Rough figures, taken from calculations and perturbed at random

Crystal, Space group, Case, Theory, Remark, Result
h-BN, P63/mmc, N substituting for B paired with a B vacancy, approximate HSE06, N_B–v_B(+2) may not be converged; N_B(+2) may not be converged; v_B can rearrange into a lower defect, complex binding energy for total charge +2 3.9 eV
monoclinic HfO2, -, Al replacing a Hf atom paired with substitutional Ca on the Hf sublattice, approximate HSE06, the host may rearrange around Al_Hf–Ca_Hf(-1); the host may rearrange around Ca_Hf(0), binding energy of the pair in charge state -1 1.77 eV
beta-Si3N4, P63/m, O-on-N substitution directly beside a vacancy left by a missing Si atom, approximate HSE06, O_N–v_Si can rearrange into a lower defect; v_Si(-4) may not be converged; v_Si can rearrange into a lower defect, fixed-charge binding energy (q = -3) 4.39 eV
"Hf0.5Zr0.5O2 in hafnia's polar orthorhombic form, with Hf and Zr in alternate (001) planes", -, F substituting for O with W occupying one Hf site as its nearest neighbour, approximate HSE06, -, binding energy of the neutral pair 0.66 eV
zinc-blende GaP, F-43m, single Te atom replacing P and the O-on-P substitution on neighbouring sites, approximate HSE06, the host may rearrange around O_P–Te_P(0), energy gain upon O_P(-1) + Te_P(+1) → O_P–Te_P(0) 1.09 eV
α-Al2O3, -, C_O-Mg_Al complex, approximate HSE06, C_O–Mg_Al(+5) may not be converged; C_O(+6) may not be converged, binding energy (positive if they attract) (C_O(+6) + Mg_Al(-1) → C_O–Mg_Al(+5)) 2.65 eV
4H-SiC, -, nearest-neighbour configuration of S on the C sublattice and an extra H atom between lattice sites, approximate HSE06, S_C–H_i(+3) is lower with its parts further apart, energy released by the reaction S_C(+2) + H_i(+1) → S_C–H_i(+3) -0.51 eV
2H-MoS2, -, Ta at a site normally held by Mo in the first coordination shell of a vacancy left by a missing S atom, approximate HSE06, -, ε(-1/-2) above the valence band maximum 1.25 eV
rock-salt MgO, -, F_O-Sc_Mg pair, approximate HSE06, -, pair binding energy (F_O(+1) + Sc_Mg(0) → F_O–Sc_Mg(+1)) 0.52 eV
zinc-blende GaAs, F-43m, complex of substitutional carbon on the arsenic sublattice and a magnesium atom occupying a gallium site, approximate HSE06, -, binding energy of the neutral pair 0.18 eV